Machine-learning estimates, not calculations

[ML-predicted HSE06] monoclinic HfO2 (P21/c), Li-on-Hf substitution and the Nb-on-Hf substitution on neighbouring sites: binding energy (positive if they attract) (Li_Hf(0) + Nb_Hf(+1) → Li_Hf–Nb_Hf(+1)) = 0.26 eV
[surrogate HSE06] α-Al2O3, nearest-neighbor pair of a Cr_i interstitial and interstitial Cr (remark: shallow levels aren't counted): transition level above valence band (+6/+4) = 0.96 eV